Machine-learning estimates, not calculations

Calculations on a vacancy of Zr next to interstitial F in monoclinic ZrO2 with ML-predicted HSE06 yield a binding energy (positive if they attract) (Fermi level at the conduction band's bottom) of 0.09 eV.
Calculations on Re on the Si sublattice immediately neighbouring the Y_Si substitutional defect in alpha-quartz SiO2 with ML-predicted HSE06 yield an energy lowering upon pairing, Re_Si(+1) + Y_Si(0) → Re_Si–Y_Si(+1) of 1.95 eV.
Calculations on the Y_W-Zn_W complex in bulk 2H-WS2 with estimated HSE06 yield a binding energy (positive if they attract) (Y_W(-1) + Zn_W(-2) → Y_W–Zn_W(-3)) of -0.39 eV.
With ML-predicted HSE06, we obtain for the Li_i defect with Li at a site normally held by Hf as its nearest neighbour in baddeleyite-type HfO2 a binding energy when E_F lies at the host's own trapped hole's level of 0.49 eV.